| Compound | Theory | Remark | Interfacial work of separation [J/m²] |
|---|---|---|---|
| bilayer of ZnB2N2H10 | ML-r²SCAN+rVV10 | this method failed a lab check | 0.25 |
| bilayer MnBi<sub>2</sub>Se<sub>4</sub> | ML-r²SCAN+rVV10 | this method failed a lab check | 0.30 |